Predictions of a model fitted to DFT for possibly hypothetical materials

ML-RPBE run on (0001)-oriented Ca6Tb3Al3Ga3Cu7 surface in R3m finished: adsorption energy of OH by RPBE = -1.88 eV
ML-r²SCAN+rVV10 run on Ba6CuHg2F18 in P21/c finished: shear modulus = 20.9 GPa
ML-GW (G₀W₀@r²SCAN) run on NaSi2As3 in Pmmn finished: predicted band gap = 1.36 eV
ML-HSE06 hybrid DFT run on calcium monoselenide in Fm-3m, Se-site F (remark: further charges may be stable) finished: transition level above valence band (+1/0) = 2.90 eV
ML-r²SCAN+rVV10 with HSE06 band edges run on CsDyS4 in P4/nbm, S-site O, in the growth regime where the defect forms most readily (remark: further charges may be stable) finished: formation energy with Fermi level in mid gap = 1.66 eV
ML-r2SCAN meta-GGA run on Nb6Cu7 in R-3m finished: bulk modulus = 181 GPa
ML-OFR2 run on BaCa2Zn in Immm finished: predicted band gap = 0.00 eV
ML-r²SCAN+rVV10 with HSE06 band edges run on Bi(0001) coating on rock salt-type SrO(001) finished: electron barrier = 3.16 eV
ML-r²SCAN with hybrid band edges run on GaN channel with a Ca0.6Si0.4O1.4 dielectric (remark: a learned potential made the glass; this method failed a lab check) finished: electron barrier = 2.45 eV
ML-r²SCAN+rVV10 run on BiOCl monolayer contacted by IrO2(110) finished: unrelaxed work of separation = 0.82 J/m²
ML-vdW-DF-cx run on NaInSeS in R3m finished: predicted band gap = 1.21 eV
ML-r²SCAN+rVV10 with HSE06 band edges run on Xe(111) deposited on ScNbO4(110) finished: valence offset (film less substrate) = -0.04 eV
ML-DFT (PBEsol) run on Sc3Zn3Pd2S in P-1 finished: formation energy = -0.85 eV per atom
ML-r2SCAN meta-GGA run on Ba2V3Zn3Au in I4mm finished: formation energy = -0.10 eV per atom
ML-r²SCAN+rVV10 with HSE06 band edges run on V(110) coating on In2O3(0001) (corundum type) finished: electron barrier = -0.74 eV
ML-r2SCAN meta-GGA run on LaCeCoNiC in P-3m1 finished: plasma frequency = 2.28 eV